# Machine-learning estimates for possibly hypothetical materials

ML-r²SCAN+rVV10 run on 1L-PtS₂ contacted by NiSi₂(111) finished: unrelaxed interfacial cleavage energy = 0.7 J m-2
ML-r²SCAN+rVV10 run on 1L-ZrS₂ contacted by ZrSiS finished: unrelaxed interfacial cleavage energy = 0.3 J m-2
ML-r²SCAN+rVV10 run on monolayer WS2 on In(101) finished: unrelaxed interfacial cleavage energy = 0.4 J m-2
ML-r²SCAN+rVV10 run on 1L-Bi₂Te₃ contacted by CuZn(110) finished: unrelaxed interfacial cleavage energy = 0.8 J m-2
ML-r²SCAN+rVV10 run on monolayer GaSe on TiC(100) finished: unrelaxed interfacial cleavage energy = 0.4 J m-2
ML-r²SCAN+rVV10 run on monolayer Sb2Te3 on Ti2CCl2 finished: unrelaxed interfacial cleavage energy = 0.2 J m-2
ML-r²SCAN+rVV10 run on monolayer BiOBr on In(001) finished: unrelaxed interfacial cleavage energy = 0.3 J m-2
ML-r²SCAN+rVV10 run on monolayer GaTe on AuIn2(111) finished: unrelaxed interfacial cleavage energy = 0.3 J m-2
ML-r²SCAN+rVV10 run on 1L-TiS₃ contacted by As(0001) finished: unrelaxed interfacial cleavage energy = 0.3 J m-2
ML-r²SCAN+rVV10 run on 1L-PtSe₂ contacted by TiSe₂ finished: unrelaxed interfacial cleavage energy = 0.3 J m-2
ML-r²SCAN+rVV10 run on monolayer α-In2Se3 (tetrahedral In down) on Al(111) finished: unrelaxed interfacial cleavage energy = 0.3 J m-2
ML-r²SCAN+rVV10 run on 1L-Bi₂Se₃ contacted by Ir(110) finished: unrelaxed interfacial cleavage energy = 3.4 J m-2
ML-r²SCAN+rVV10 run on monolayer ZrS3 on Mo(110) finished: unrelaxed interfacial cleavage energy = 5.0 J m-2
ML-r²SCAN+rVV10 run on 1L-phosphorene contacted by ZrTe₂ finished: unrelaxed interfacial cleavage energy = 0.3 J m-2
ML-r²SCAN+rVV10 run on monolayer HfSe2 on TaSe2 finished: unrelaxed interfacial cleavage energy = 0.3 J m-2
ML-r²SCAN+rVV10 run on 1L-MoSi₂N₄ contacted by Zn(101̄0) finished: unrelaxed interfacial cleavage energy = 0.3 J m-2
ML-r²SCAN+rVV10 run on 1L-ZrSe₂ contacted by Os(0001) finished: unrelaxed interfacial cleavage energy = 1.5 J m-2
ML-r²SCAN+rVV10 run on 1L-ZrNCl contacted by Rh(111) finished: unrelaxed interfacial cleavage energy = 0.5 J m-2
ML-r²SCAN+rVV10 run on 1L-Bi₂Se₃ contacted by Ir(111) finished: unrelaxed interfacial cleavage energy = 1.3 J m-2
ML-r²SCAN+rVV10 run on 1L-GaTe contacted by Cd(0001) finished: unrelaxed interfacial cleavage energy = 0.3 J m-2
ML-r²SCAN+rVV10 run on 1L-PbI₂ contacted by Bi(011̄2) finished: unrelaxed interfacial cleavage energy = 0.2 J m-2
ML-r²SCAN+rVV10 run on 1L-WS₂ contacted by TiN(100) finished: unrelaxed interfacial cleavage energy = 0.7 J m-2
ML-r²SCAN+rVV10 run on 1L-SnSe₂ contacted by Os(0001) finished: unrelaxed interfacial cleavage energy = 5.0 J m-2
ML-r²SCAN+rVV10 run on monolayer α-In2Se3 (octahedral In down) on NiTe2 finished: unrelaxed interfacial cleavage energy = 0.3 J m-2
ML-r²SCAN+rVV10 run on monolayer PbI2 on Pb(110) finished: unrelaxed interfacial cleavage energy = 0.2 J m-2
ML-r²SCAN+rVV10 run on 1L-WSSe (S side down) contacted by Sn(101) finished: unrelaxed interfacial cleavage energy = 0.4 J m-2
ML-r²SCAN+rVV10 run on 1L-PbI₂ contacted by Rh(100) finished: unrelaxed interfacial cleavage energy = 1.9 J m-2
ML-r²SCAN+rVV10 run on 1L-ZrSe₃ contacted by Ag(110) finished: unrelaxed interfacial cleavage energy = 1.2 J m-2
ML-r²SCAN+rVV10 run on monolayer MoSe2 on Cu(111) finished: unrelaxed interfacial cleavage energy = 0.9 J m-2
ML-r²SCAN+rVV10 run on 1L-GaS contacted by Cu₃Au(111) finished: unrelaxed interfacial cleavage energy = 0.5 J m-2
ML-r²SCAN+rVV10 run on 1L-WSSe (Se side down) contacted by VN(100) finished: unrelaxed interfacial cleavage energy = 0.5 J m-2
ML-r²SCAN+rVV10 run on 1L-GaSe contacted by TiTe₂ finished: unrelaxed interfacial cleavage energy = 0.2 J m-2